Rough figures, taken from calculations and perturbed at random

crystal & space group & system & method & result \\
\hline
HfO2 & Pca21 & Al on Hf's site next to Si on Hf's site & approximate DFT-HSE06 & E(1-/3-) - E$_{VBM}$ 5.5 eV \\
alpha-Al$_{2}$O$_{3}$ & R$\bar{3}$c, #167 & Cl–Mg defect pair (ClO–MgAl) & approximate DFT-HSE06 & E(2+/0) - E$_{VBM}$ 0.78 eV \\